{"compound": "Na2FeY3O7", "space_group": "P63/mmc", "method": "ML-r²SCAN+U", "predicted band gap [eV]": 2.3}
{"compound": "TlEu2O4", "space_group": "C2/c, No. 15", "method": "ML-r2SCAN meta-GGA", "predicted band gap [eV]": 0.0}